Actually the ML-estimated refractive index of CsTlCuF$_4$ is 1.66.